Estimates, from a fitted model

Columns: ML-estimated refractive index; ML-estimated bulk modulus K [gigapascals]; ML-estimated static dielectric constant; ML-estimated atomic volume [Å³]
molybdenum difluoride dioxide (MoO$_{2}$F$_{2}$): 1.81 22 8.4 14.1
K$_{0.7}$Cs$_{0.3}$Sc$_{2}$F$_{7}$: 1.47 60 8.6 14.4
RbTiInO4: 1.86 80 11.7 15.8
VAg$_{2}$AsO$_{6}$: 2.15 58 10.7 12.9
ZrCuSi2O7: 1.78 130 8.3 11.9
Cs$_{3}$Br$_{0.1}$Cl$_{0.9}$O: 1.80 17 9.8 35
Pb$_{0.3102}$Sr$_{0.0198}$Cu$_{0.541}$Co$_{0.129}$F$_{2}$: 1.68 54 9.6 13.1
monoclinic TiAg$_{3}$F$_{6}$ [P2$_{1}$/c]: 1.75 46 11.5 14.0
monoclinic EuMg(GeO$_{3}$)$_{2}$ [C2/c]: 1.83 100 9.2 12.6
K$_{6}$ClS$_{2}$O$_{8}$F: 1.47 30 5.9 18.2
Sn2B3S3I8Br3: 2.39 11 7.8 33
Li$_{2}$YbCrBr$_{2}$O$_{9}$: 1.83 44 7.8 14.1
Sb$_{0.05}$Se$_{0.95}$O$_{2}$: 1.96 28 10.6 14.9
K2Ca2Te3O12: 1.77 90 10.8 14.5
Nb$_{2}$ZnF$_{12}$: 1.53 24 6.4 13.8
PbTi$_{2}$O$_{2}$N$_{2}$: 2.94 110 77 12.9